Predictions of a model fitted to DFT for real and hypothetical materials.

Crystal; Space group; Method; Energy of formation [eV/atom]
U3Pd3Ge4; I-43d; ML-r2SCAN; -0.59
Bi2 Ga1 Na1 O6; P2_1; ML-r2SCAN+U; -1.50
Ca1 O6 Y2 Zr1; R3; ML-HSE06; -3.53
Hf3 O32 Os1 Sn12; Fmmm; ML-r2SCANh; -2.13
Y4CTeSe2; P2/m; ML-r2SCAN; -1.58
O6 Sb1 Sc1 Zn2; R3; ML-r2SCAN+rVV10; -2.23
Ga21 Pt1 Sc4 Te4; P-3m1; ML-r2SCAN; -0.40
Hg2 Mn1 Te3; Imm2; ML-r2SCAN+rVV10; -0.27